Learned estimates of DFT results for real and hypothetical materials (not first-principles results).

Compound  Method  Remark  Zero-frequency dielectric constant
bismuth zirconium oxynitride glass (Bi0.8Zr0.2O0.817N0.522)  ML-DFT (r2SCAN)  a learned potential made the glass  28.4
Si0.57Ti0.35Ga0.08Ox glass  ML-DFT (r2SCAN)  a learned potential made the glass  7.49
zinc tin indium oxide glass (Sn/(Zn+Sn+In) = 0.15, In/(Zn+Sn+In) = 0.12)  ML-DFT (r2SCAN)  a learned potential made the glass  13.9
amorphous Sn65La35 oxide  ML-DFT (r2SCAN)  a learned potential made the glass  17.4
amorphous Hf46Al41Cu13 oxynitride with 48% N  ML-DFT (r2SCAN)  a learned potential made the glass  17.4
Si0.78La0.15Mg0.07Ox glass  ML-DFT (r2SCAN)  a learned potential made the glass  6.70
Si0.71Zn0.16Zr0.13Ox glass  ML-DFT (r2SCAN)  a learned potential made the glass  6.01
Zr0.4Hf0.29Ta0.24Ti0.07Ox glass  ML-DFT (r2SCAN)  a learned potential made the glass  21.2
zirconium titanium niobium oxynitride glass (Zr0.38Ti0.32Nb0.3O1.309N0.561)  ML-DFT (r2SCAN)  a learned potential made the glass  30.3
amorphous Ge52Ir48 oxide  ML-DFT (r2SCAN)  a learned potential made the glass  9.5
Te0.56Bi0.44Ox glass  ML-DFT (r2SCAN)  a learned potential made the glass  25.5
As0.57S0.4Al0.03 glass  ML-DFT (r2SCAN)  a learned potential made the glass  10.8